## yttrium hafnium oxide (Y₄Hf₃O₁₂) (space group C222₁)
ML-GW (G₀W₀@r2SCAN) results
predicted band gap: 6.58 eV

## CuSi₈As₇Te₈ (space group P1)
ML-HSE06 results
predicted band gap: 0.96 eV

## ZrRhPd (space group Cmmm)
ML-HSE06 results
predicted band gap: 0.00 eV

## MnScInF6 (space group I41/amd)
ML-HSE06 results
predicted band gap: 4.64 eV

## Sr₂Sn intermetallic (space group Pnma)
ML-evGW0 results
predicted band gap: 0.80 eV

## K₄Na₄In₄Te₃S₃ (space group P1̄)
ML-HSE06 results
predicted band gap: 1.67 eV

## scandium titanium rhenium oxide (Sc₉Ti₂Re₁₀O₃₉) (space group P4mm)
ML-HSE06 results
predicted band gap: 0.57 eV

## CsCl-type dysprosium antimonide
ML-HSE06 results
remark: 4f levels left out
predicted band gap: 0.00 eV